{"formula": "CsRbGeTe2S", "sg": "P21", "xc": "ML-HSE06 hybrid DFT", "estimated VBM–CBM gap [eV]": 2.1}
{"formula": "rhombohedral CaPdF6(11-20) with an orthorhombic zirconium disilicide (021) overlayer", "xc": "ML-r2SCAN+rVV10 with HSE06 band edges", "remark": "this method failed a lab check", "electron injection barrier [eV]": 0.8}
{"formula": "rhombohedral La6W7O30", "sg": "R-3, no. 148", "xc": "ML-HSE06 hybrid DFT", "remark": "without LO-TO splitting", "highest Γ-point phonon frequency [cm^-1]": 939}
{"formula": "orthorhombic Li3Sr2TaO6", "sg": "Fddd, no. 70", "case": "(103) face", "xc": "an ML model of the study of adsorption in HSE06+D4 (starting from r2SCAN's structures)", "hydrogen adsorption energy E_ads at the HSE06-D4 level [eV]": 0.4}
{"formula": "cubic silver bromide (100)/hexagonal molybdenum ditelluride (0001) interface", "xc": "ML-r2SCAN+rVV10", "remark": "this method failed a lab check", "separation work [J/m²]": 0.4}
{"formula": "orthorhombic lead zirconate (001) with a cubic vanadium(111) overlayer", "xc": "ML-r2SCAN+rVV10 with HSE06 band edges", "remark": "this method failed a lab check", "electron injection barrier [eV]": 0.4}
{"formula": "monoclinic K3SnCl5", "sg": "P21/c, no. 14", "xc": "ML-QSGW", "estimated VBM–CBM gap [eV]": 6.3}
{"formula": "orthorhombic Ca3SnSe4", "sg": "Pmmm, no. 47", "xc": "ML-r2SCAN+rVV10", "enthalpy of formation [eV atom⁻¹]": -1.8}
{"formula": "orthorhombic Ca2LaZn", "sg": "F222, no. 22", "case": "(012) face", "xc": "ML-r2SCAN+rVV10", "vacuum work function [eV]": 2.9}
{"formula": "Ti3W5", "sg": "R-3m", "case": "(02-21) surface", "xc": "ML-r2SCAN meta-GGA", "vacuum work function [eV]": 3.9}
{"formula": "Fe3Ti/a-ZrO2, with 2 interfacial O atoms per nm²", "xc": "ML-r2SCAN meta-GGA", "remark": "a learned potential made the glass", "unrelaxed interfacial separation energy per unit area [J/m²]": 3.6}
{"formula": "rhombohedral Ba12As2P4O27", "sg": "R-3, no. 148", "xc": "ML-r2SCANh", "static relative permittivity": 16}